Surrogate-model predictions

| Compound | Functional | Remark | Work of separation [J/m²] |
|---|---|---|---|
| P21/c As2S3(010) on Pnma Sr3GeO(100) | estimated r²SCAN+rVV10 | - | 1.27 |
| P-3m1 CaZn2As2(0001) on P42/nmc HfO2(101) | estimated r²SCAN+rVV10 | - | 0.79 |
| tetragonal ZrSiSe(001)/face-centered cubic Th(111) | estimated r²SCAN+rVV10 | - | 1.67 |
| Pt(111) on WSi2(001) (molybdenum disilicide structure) | estimated r²SCAN+rVV10 | this method has passed no lab check, and failed one on pairs that react | 4.87 |
| C11b TaNi2(001)/rhombohedral Bi3Se4(0001) | estimated r²SCAN+rVV10 | - | 2.26 |
| cubic TiN(100)/cubic GeTe(110) | estimated r²SCAN+rVV10 | this method failed a lab check: work of separation | 0.87 |
| tetragonal TiGa3(001)/NaCl-type NaI(110) | estimated r²SCAN+rVV10 | this method failed a lab check: work of separation | 0.62 |
| orthorhombic Mo2C(010)/orthorhombic YSi(010) | estimated r²SCAN+rVV10 | - | 2.77 |
| cubic Laves phase LuIr2(100)/cubic Cs2TeBr6(100) | estimated r²SCAN+rVV10 | this method failed a lab check: work of separation | 0.6 |
| P-421m BaS3(100) on Fd-3m ZnAl2O4(100) | estimated r²SCAN+rVV10 | - | 1.28 |
| rhombohedral PdCoO2(01-12)/cubic ScAl3(110) | estimated r²SCAN+rVV10 | - | 2.84 |
| Zr(0001) coating on TiSi2(111) (C49 structure) | estimated r²SCAN+rVV10 | this method has passed no lab check, and failed one on pairs that react | 3.9 |